Estimates, from a fitted model

Figure 3. Structure of Tl₂Cr₃C, whose ML-estimated specific resistance is 632 μΩ cm.